## junction between Sn₀.₀₆₂₅Si₀.₉₃₇₅ and Ge₀.₃₄₃₇₅Si₀.₆₅₆₂₅ on a (001) Si₀.₇₅Ge₀.₂₅ substrate
ML-HSE06 + spin-orbit coupling results
remark: this method failed a lab check
hole barrier from the first layer into the second: -0.10 eV

## In0.75Ga0.25P/In0.625Al0.375As0.25P0.75 on InAs0.625P0.375(001)
ML-HSE06 + spin-orbit coupling results
remark: this method failed a lab check
hole barrier from the first layer into the second: 0.08 eV

## junction between Zn₀.₅Cd₀.₅Se₀.₉₃₇₅Te₀.₀₆₂₅ and ZnTe on a (001) InAs substrate
ML-HSE06 + spin-orbit coupling results
remark: this method failed a lab check
hole barrier from the first layer into the second: -0.59 eV

## junction between GaP₀.₇₅As₀.₂₅ and In₀.₅Ga₀.₅As₀.₄₃₇₅Sb₀.₅₆₂₅ on a (001) InAs substrate
ML-HSE06 + spin-orbit coupling results
remark: this method failed a lab check
hole barrier from the first layer into the second: -0.21 eV

## Hg0.6875Cd0.0625Mg0.25S0.6875Te0.3125/Al0.5Ga0.5As0.5Sb0.5 on ZnTe(110)
ML-HSE06 + spin-orbit coupling results
remark: this method failed a lab check
hole barrier from the first layer into the second: -0.67 eV

## junction between GaSb₀.₁₈₇₅As₀.₈₁₂₅ and GaP on a (001) In₀.₁₂₅Ga₀.₈₇₅As substrate
ML-HSE06 + spin-orbit coupling results
remark: this method failed a lab check
hole barrier from the first layer into the second: 0.45 eV

## junction between Al₀.₇₅In₀.₂₅N and Zn₀.₈₁₂₅Mg₀.₁₈₇₅O on a (0001) In₀.₂₅Ga₀.₇₅N substrate
ML-HSE06 + spin-orbit coupling results
remark: this method failed a lab check
hole barrier from the first layer into the second: -0.09 eV

## junction between Ge₀.₂₅Si₀.₇₅ and Ge₀.₆₅₆₂₅Si₀.₃₄₃₇₅ on a (110) Si₀.₂₅Ge₀.₇₅ substrate
ML-HSE06 + spin-orbit coupling results
remark: this method failed a lab check
hole barrier from the first layer into the second: -0.23 eV